Machine-learning estimates, not calculations

| Compound | Functional | Remark | Work of separation [J/m²] |
|---|---|---|---|
| LuRh2(110) [Fd-3m] on GaP(110) [F-43m] | ML-r²SCAN+rVV10 | this method failed a lab check: work of separation | 2.9 |
| Na(110)/Ta3N5(110) (pseudobrookite structure) | ML-r²SCAN+rVV10 | this method failed its lab check | 1 |
| Cu(100) [Fm-3m] on SrAl4O7(100) [C2/c] | ML-r²SCAN+rVV10 | this method failed a lab check: work of separation | 0.8 |
| SnO2(100) [P42/mnm] on LaN(100) [Fm-3m] | ML-r²SCAN+rVV10 | - | 1.4 |